Calculated results with some random noise added

approximate hybrid DFT (HSE06) run on m-HfO2, Ba_{Hf}–C_{O} complex (remark: the host may rearrange around Ba_Hf–C_O(+6); Ba_Hf–C_O(+6) may not be converged; the host may rearrange around Ba_Hf–C_O(+4); Ba_Hf–C_O(+4) may not be converged) finished: trap depth Ec − Et (6+/4+) = 5.5 eV